compound  space group  case  theory  remark  (+/0) level relative to the valence band maximum [eV]
rhombohedral indium gallium zinc oxide  #160  H substituting for O  ML-DD-RSH-CAM  further charges may be stable  4.34
rhombohedral AlLi5S4  #146  Al monovacancy  ML-DD-RSH-CAM  further charges may be stable  2.28
tetragonal GaMnON  #111  F substituting for O  ML-r2SCAN with HSE06 band edges  further charges may be stable  1.85
SrGeTeO6  P-6c2  Cl on O's site  ML-r2SCAN with HSE06 band edges  further charges may be stable  3.88
orthorhombic MoSr3N4  #31  N self-interstitial  ML-r2SCAN with HSE06 band edges  further charges may be stable  0.81
BeCdSi2P4  I-4  Co on Si's site  ML-HSE  further charges may be stable  0.27
Zr2ON2  I4/mmm  O vacancy  ML-r2SCAN with HSE06 band edges  further charges may be stable  1.74
monoclinic Ga2MgBa2P4  #12  Zn substituting for Ga  ML-HSE  further charges may be stable  0.13
triclinic C6H5K2LiO7  #2  O monovacancy  ML-DD-RSH-CAM  further charges may be stable  2.52
rhombohedral Fe3Ag6As4S12  #146  Sc substituting for As  ML-r2SCAN with HSE06 band edges  further charges may be stable  0.49
Y6BiO12  R-3  Y on O's site  ML-r2SCAN with HSE06 band edges  further charges may be stable  1.57
monoclinic Si2Ge  #4  C at an interstitial site  ML-r²SCAN  further charges may be stable  0.18
tetragonal InBe2AgS4  #121  Sr substituting for Ag  ML-r2SCAN with HSE06 band edges  further charges may be stable  2.74
hexagonal TaLiO2  #194  Sb substituting for O  ML-DD-RSH-CAM  further charges may be stable  0.81
tetragonal BeHgTe2  #122  Ru substituting for Be  ML-r2SCAN+rVV10 with HSE06 band edges  further charges may be stable  0.42
bixbyite gallium oxide  -  Ga self-interstitial  ML-r2SCAN with HSE06 band edges  further charges may be stable  4.38
tetragonal CdAg2SiTe4  #121  Y substituting for Cd  ML-r2SCAN+rVV10 with HSE06 band edges  further charges may be stable  1.09
orthorhombic MoSrTeO6  #18  O self-interstitial  ML-r2SCAN+rVV10 with HSE06 band edges  further charges may be stable  1.16
Hg2Cd3Se5  I-4m2  interstitial Se  ML-HSE  further charges may be stable  0.37
monoclinic bismuth pyrotitanate  #12  Li at an interstitial site  ML-DD-RSH-CAM  further charges may be stable  3.81
tetragonal AgLi2AsO4  #121  Fe substituting for Li  ML-r2SCAN with HSE06 band edges  further charges may be stable  2.90
rhombohedral Ag4CaBa3As4  #146  La substituting for Ca  ML-HSE  further charges may be stable  0.75
monoclinic HfSrSiO5  #15  O monovacancy  ML-r2SCAN with HSE06 band edges  further charges may be stable  5.06
tetragonal ordered InP0.75As0.25  #121  As on the In site  ML-HSE  further charges may be stable  0.86